Estimated by a model fitted to DFT

ScPd₃(111) (Pm3̄m) on top of Os(101̄1) (P6₃/mmc) was studied in surrogate r2SCAN+rVV10, where its work per unit area to separate the interface into two free surfaces equals 4.69 J/m^2.
Within surrogate r2SCAN+rVV10, Ca(110) (Fm3̄m) on top of Os(101̄0) (P6₃/mmc) is found to have a work per unit area to separate the interface into two free surfaces of 2.92 J/m^2.